Estimates, from a fitted model

For each compound: ML-estimated E_g [electron-volts]; ML-estimated atomic volume [Å³ per atom]
Cs6Ho21Se34F = 1.8 30
Er(TmO2)3 = 5.3 14.4
BaCoSe2 = 0.9 26
Li5Y(MoO4)4 = 3.7 13.3
PCl0.3Br2.7 = 3.6 33
Be0.13Mg0.87O = 7.7 9.1
Cs3B6BrO10 = 6.4 15.2
GaAs0.61Sb0.39 = 0.8 25